Please note that all values here are machine-learned estimates of the indicated method's results, not actual calculations or measurements. Some random noise has been added.

Based on ML-estimated DFT-HSE06, the total complex binding energy (summed formation energies of the neutral constituents minus that of the neutral cluster) for a complex of one vacancy and two S and one Al on adjoining lattice sites in diamond cubic Si (Fd-3m, #227) is estimated at 7.3 eV.
In this work, the association energy (energy cost of separating the pair) for neutral defects for bismuth incorporated on the silicon sublattice paired with lithium incorporated on the silicon sublattice (BiSi–LiSi) in zincblende Si₀.₅Ge₀.₅ (F4̄3m, ordered alloy) at the ML-estimated DFT-HSE06 level is 1.60 eV.
Entry for Zr<sub>Ge</sub>-Cr<sub>Ge</sub> in Ge: ML-estimated DFT-HSE06 E<sub>bind</sub> for neutral pair from neutral constituents (> 0 is attractive) = 1.45 eV.
Within ML-estimated DFT-HSE06, the binding energy (neutral pair from neutral constituents, energy cost of separating the pair) for Cd on Si's site next to F on Si's site in diamond cubic Si (Fd-3m) comes to 2.5 eV.
